Calculated results with some random noise added

## α-Al2O3, first-neighbour pair formed by a vacant Al site and La occupying one Al site
approximate HSE06 results
remark: La_Al–v_Al(+2) can rearrange into a lower defect; the host may rearrange around La_Al–v_Al(+2); La_Al–v_Al can rearrange into a lower defect; the host may rearrange around v_Al(+1); v_Al can rearrange into a lower defect
binding energy of the pair in charge state +2: 1.84 eV

## zinc-blende CdTe, Cd vacancy next to a missing Te atom
approximate HSE06 results
binding energy (Fermi level at the conduction band's bottom): 0.9 eV

## bixbyite In2O3 (space group Ia-3), Hf on In's site next to Ti on In's site
approximate HSE06 results
equilibrium binding energy at mid-gap: 0.08 eV

## alpha-quartz GeO2 (space group P3121), nearest-neighbour pair of the H interstitial and Y on the Ge sublattice
approximate HSE06 results
remark: Y_Ge can rearrange into a lower defect
binding energy of the complex formed via Y_Ge(-1) + H_i(+1) → Y_Ge–H_i(0): 1.81 eV

## diamond cubic Si (space group Fd-3m), Al at a site normally held by Si in the first coordination shell of one Se atom in place of a host Si atom
approximate HSE06 results
E_B (neutral): 1.91 eV

## zinc-blende SiGe (space group F-43m), nearest-neighbour configuration of interstitial H and Ga substituting for Si, an ordered alloy
approximate HSE06 results
binding energy of the pair in charge state -2: -0.49 eV

## m-HfO2, Al on Hf's site next to interstitial Cu
approximate HSE06 results
binding energy (positive if they attract) (Al_Hf(-1) + Cu_i(+1) → Al_Hf–Cu_i(0)): 0.96 eV

## hexagonal GaN, In on Ga's site next to interstitial H
approximate HSE06 results
binding energy evaluated at the valence band's top: 0.26 eV